However they are worded, all statements below give machine-learned estimates of the named method's results, not calculations or measurements. Some random noise has been added.

We consider As-site H adjacent to As-site Te in zinc-blende GaAs, for which the estimated HSE06 binding energy of the complex for neutral defects (energy released on pairing) is about 1.66 eV.
Our estimated HSE06 estimate of the binding energy for neutral pair from neutral constituents (positive if bound) for an antimony substitutional on aluminum paired with a scandium interstitial defect in wurtzite AlN is about 0.0 eV.
Applied to a S-on-O substitution paired with a Se-on-O substitution in α-quartz GeO<sub>2</sub> (P3<sub>1</sub>21, #152), estimated HSE06 gives the binding energy (energy cost of separating the pair) for neutral defects as -0.55 eV.
The estimated HSE06 data give the pairing energy for neutral pair from neutral constituents (energy released on pairing) for the H interstitial next to Sc at the Al position in B3 AlAs as 0.9 eV.
Within the estimated HSE06 approximation, the pairwise binding energy for single-layer WS₂ containing an adsorbed Zr atom and a single C adatom as nearest neighbours (remark: all defects neutral) takes the value 4.5 eV.
For Re on Cu's site next to Si on O's site in Cu2O (Pn-3m), we find the estimated HSE06 binding energy (positive if they attract) (between neutral defects) to be 2.1 eV.
For P<sub>Te</sub>-Mn<sub>Cd</sub> in cubic cadmium(II) telluride, estimated HSE06 gives the pairing energy (> 0 is attractive) for neutral pair from neutral constituents as about 1.7 eV.
The short answer is that the estimated HSE06 pair binding energy for neutral defects (positive = bound) for the silicon–hafnium complex (Si_Zn–Hf_Zn) in cubic ZnS is 1.1 eV.
Property: Eb (positive if bound) for neutral defects; system: the Ag_i–V_Mo center in 2H-molybdenum(IV) sulfide (P6_3/mmc); estimated HSE06 value: 2.7 eV.
For the calcium–fluorine complex (Ca_Ge–F_O) in α-quartz GeO2 (P3121), the estimated HSE06 binding energy (neutral pair from neutral constituents, isolated defects minus complex) is 5.3 eV.
The association energy (energy released on pairing) for neutral defects that estimated HSE06 assigns to the C–Sb complex (C_i–Sb_Al) in θ-alumina (C2/m, No. 12) is 3.62 eV.
For the binding energy (positive if they attract) (between neutral defects) for Ag$_\text{i}$-Li$_\text{Sr}$ in antiferrodistortive strontium titanium trioxide, the estimated HSE06 value is about 4.9 eV.
Evaluating the pairing energy (neutral pair from neutral constituents, positive = bound) for Na incorporated on the B sublattice neighboring a B vacancy in cubic AsB with estimated HSE06 gives 2.7 eV.
What does estimated HSE06 give for the binding energy (positive if they attract) (between neutral defects) of the silicon–tungsten complex (Si_O–W_i) in cubic Y2O3 (Ia-3)? 4.0 eV.
